IIRC the ML-estimated bandgap of Co2Dy2Se2O3 is around 1.49 eV.
Worth remembering: BaSi2S5 has an ML-estimated band gap energy of 3.7 electron volts.
TiCo0.9Ru0.1Sb datasheet
ML-estimated band gap E_g (typ.): 0.92 eV
KGeI3: ML-estimated forbidden gap = 1.36 electron volts